Surrogate-model predictions

compound, symmetry, case, theory, migration barrier [eV]
AlAs, F-43m, "C migration by the vacancy mechanism, zinc-blende, on As's site, paired with a vacancy of As, charge -2", ML-estimated HSE06, 2.95
hcp cobalt metal, P6₃/mmc, Nᵢ migration, ML-r2SCAN, 1.12
zinc-blende boron monoarsenide, F-43m, "Tiᵢ migration, +2 charge state", estimated r2SCAN, 2.51
monoclinic hafnium(IV) oxide, P2₁/c, "vacancy-assisted diffusion of substitutional nitrogen on oxygen sites, +3 charge state", ML-estimated r2SCAN, 1.97
Sc2O3, Ia-3, "Ge migration by the interstitial mechanism, bixbyite, charge 0", estimated r2SCAN, 1.12
zinc telluride, -, "Zrᵢ migration, +1 charge state", ML-HSE06, 1.64
gallium monophosphide, -, "vacancy-assisted diffusion of substitutional hafnium on gallium sites, -2 charge state", ML-estimated r2SCAN, 2.21
GaAs, F-43m, "C migration by the vacancy mechanism, zinc-blende, on As's site, paired with a vacancy of As, charge -2", surrogate r2SCAN, 2.58
bulk 2H-moly disulfide, P6₃/mmc, "Biᵢ migration, +3 charge state", ML-predicted HSE06, 1.55
tetragonal zirconium(IV) oxide, P4₂/nmc, "Coᵢ migration, neutral", ML-HSE06, 1.54
zinc monoxide, -, "vacancy-assisted diffusion of substitutional niobium on zinc sites, neutral", ML-predicted r2SCAN, 1.52
bixbyite yttrium sesquioxide, Ia-3, "Hfᵢ migration, neutral", estimated r2SCAN, 1.83